Output of a DFT surrogate for possibly hypothetical materials (not simulated directly)

Calculations on P42/mnm MoO2(100) on R-3 In6WO12(0001) with ML-r2SCAN+rVV10 with HSE06 band edges (remark: this method failed a lab check) yield an n-type barrier height of 0.58 eV.
Calculations on TiBPd7Pt5 in P4/mmm with ML-PBEsol with spin–orbit coupling yield an electron-phonon resistivity at 300 K of 23.0 μΩ-cm.
With ML-GW (G0W0 from HSE06), we obtain for tripotassium tetrathiovanadate (K3VS4) in P21 a predicted E_g of 3.54 eV.
With ML-DFT (r2SCAN), we obtain for Pd5Co4Ni in P4/mmm a shear modulus of elasticity of 74 GPa.
Calculations on the (10-2) Ca2PdMn surface in P21/m with ML-DFT (r2SCAN) yield an adsorption energy of CO calculated with the r²SCAN functional of -1.46 eV.
Calculations on Rb6Ag3O2 in P321 with ML-r2SCANh yield a predicted E_g of 0.00 eV.
With ML-HSE06 with spin–orbit coupling, we obtain for the In0.25Al0.375Ga0.375As/AlAs interface, coherently strained to (001)-oriented InP (remark: this method failed a lab check) a valence band lineup (In0.25Al0.375Ga0.375As measured from AlAs) of 0.28 eV.
Calculations on the Cu2As–GaN (0001) interface with ML-r2SCAN with HSE06 band edges (remark: this method failed a lab check) yield an n-type barrier height of 0.84 eV.